Surrogate-model predictions for possibly hypothetical materials (not calculations).

Within ML-HSE06, the (100) surface of Rb2MoS4 [Pnma] (from the bulk band edges) is found to have an EA of 3.31 eV.